# Approximate values from a learned model

Crystal & Symmetry & System & Method & Remark & Result \\
\hline
intermetallic Zn$_{2}$InCu$_{4}$Pd & Cmcm & - & ML-r2SCAN & - & least unscreened plasma energy over polarisations 6.2 eV \\
K$_{3}$Li$_{3}$Ir$_{4}$S$_{6}$O$_{27}$ & Pmn2$_{1}$ & - & ML-r2SCAN shifted to the HSE06 gap & - & efficiency of an ideal solar cell 0.5 μm thick by direct absorption 1 % \\
In-Si-Te-S glass (28 at.% Si, 17 at.% Te and 17 at.% S, balance In) & - & - & ML-r2SCAN+rVV10 & a learned potential made the glass & mean bond length 2.64 Å \\
intermetallic Sr$_{3}$LaMn$_{4}$Ga$_{4}$ & P-62m & - & ML-r2SCAN & - & reflectance (633 nm) 54 % \\
Y3VO6 & Cmc21 & at 300 K & ML-r2SCAN+U & - & frequency below which heat is carried (90%) 183 cm-1 \\
Al$_{7}$Te$_{10}$ (aluminum telluride) & R32 & - & ML-HSE06 & - & refractive index 2.6 \\
intermetallic Pr$_{2}$Ir$_{2}$Pd & C2/c & - & ML-r2SCAN & - & interband ε2 (1.25 eV) 29 \\
intermetallic Cu$_{4}$AuGa$_{11}$ & P4mm & - & ML-r2SCAN & - & interband ε2 (0.5 eV) 123 \\